Machine-learning estimates, not calculations

Within surrogate HSE06, a sodium–silicon defect pair (Na_{i}–Si_{C}) in 4H-SiC is found to have a pairing energy for neutral pair from neutral constituents (isolated defects minus complex) of 0.27 eV.
Within ML-estimated HSE06, a copper–chlorine defect pair (Cu_{i}–Cl_{N}) in cubic BN is found to have a pairing energy for Fermi level in the middle of the gap (isolated defects minus complex) of -1.35 eV.
Iron interstitial migration in diamond-cubic C (charge state 0) was studied in ML-predicted HSE06, where its migration barrier equals 1.39 eV.
A cobalt–carbon defect pair (Co_{i}–C_{i}) in baddeleyite (ZrO2) was studied in ML-estimated HSE06, where its pairing energy for (C_{i}–Co_{i})′ from C_{i}′′ + Co_{i}• (isolated defects minus complex) equals 1.38 eV.
Within ML-predicted HSE06, an oxygen–barium defect pair (O_{i}–Ba_{Hf}) in monoclinic HfO2 [P21/c] (remark: shallow levels aren't counted) is found to have a charge-state transition level (0/−2) referenced to the VBM of 1.88 eV.
An indium–cadmium defect pair (In_{Ga}–Cd_{Ga}) in ZB GaAs was studied in surrogate HSE06, where its pairing energy for (Cd_{Ga}–In_{Ga})′ from Cd_{Ga}′ + In_{Ga}× (isolated defects minus complex) equals -0.03 eV.
Within ML-estimated r2SCAN, beryllium-vacancy-assisted migration of beryllium-site tungsten in wurtzite BeO (charge state +2) is found to have a migration barrier of 3.28 eV.
Within ML-estimated HSE06, a silicon–nickel defect pair (Si_{Ti}–Ni_{Ti}) in rutile TiO2 [P42/mnm] (remark: shallow levels aren't counted) is found to have a charge-state transition level (0/−2) under the CBM of 2.38 eV.
Within ML-estimated HSE06, an oxygen–beryllium defect pair (O_{i}–Be_{i}) in rock-salt MgO (remark: shallow levels aren't counted) is found to have a charge-state transition level (+2/0) referenced to the VBM of 3.24 eV.
Within ML-estimated HSE06, a strontium–phosphorus defect pair (Sr_{In}–P_{In}) in InGaZnO4 [P2/m] (an ordered alloy) is found to have a pairing energy for Fermi level at the conduction band minimum (isolated defects minus complex) of 0.69 eV.
Within estimated HSE06, a zinc–arsenic defect pair (Zn_{Ga}–As_{Ga}) in wurtzite GaN is found to have a pairing energy for neutral pair from neutral constituents (isolated defects minus complex) of 2.7 eV.
Germanium-vacancy-assisted migration of germanium-site tellurium in diamond-cubic Ge (charge state 0) was studied in ML-estimated HSE06, where its migration barrier equals 1.27 eV.